PdCaMgO3 (Pca21), interchange of one Ca atom and one Mg atom, charge: 0 / ML-r²SCAN / energy cost of swapping two nearby atoms 0.87 eV
PbMgBaF6 (Cc), interchange of one Mg atom and one Pb atom, charge: 0 / ML-r2SCAN+U / energy cost of swapping two nearby atoms 1.21 eV
dibarium stannate (Ba2SnO4) (Pbam), interchange of one Ba atom and one Sn atom, charge: 0 / ML-r²SCAN / energy cost of swapping two nearby atoms 2.79 eV
Nb2Mn2Ca2N (C2/m), interchange of one Mn atom and one Nb atom, charge: 0 / ML-r²SCAN / energy cost of swapping two nearby atoms 0.74 eV
Al2GeO5 (C2/c), interchange of one Ge atom and one Al atom, charge: 0 / ML-r²SCAN / energy cost of swapping two nearby atoms 0.97 eV
VZnAgO4 (Pnma), interchange of one Ag atom and one Zn atom, charge: 0 / ML-r²SCAN / energy cost of swapping two nearby atoms 0.78 eV
ScSmZr2O6 (P21/c), interchange of one Sm atom and one Sc atom, charge: 0 / ML-r²SCAN / energy cost of swapping two nearby atoms 1.33 eV
Mo6YTe8 (R-3), interchange of one Te atom and one Y atom, charge: 0 / ML-r2SCAN+rVV10 / energy cost of swapping two nearby atoms 3.35 eV
AgSn4 (Pma2), Ag and Sn on each other's sites, charge: 0 / ML-r²SCAN / energy cost of swapping two nearby atoms 0.25 eV
AcCe5N6 (C2/m), interchange of one Ac atom and one N atom, charge: 0 / ML-r²SCAN / energy cost of swapping two nearby atoms 7.58 eV
CuRbSiTe2Se (C2221), interchange of one Te atom and one Cu atom, charge: 0 / ML-r2SCAN+rVV10 / energy cost of swapping two nearby atoms 2.55 eV
ZrNb3Fe3Si3 (P21/m), Si and Nb on each other's sites, charge: 0 / ML-r²SCAN / energy cost of swapping two nearby atoms 2.61 eV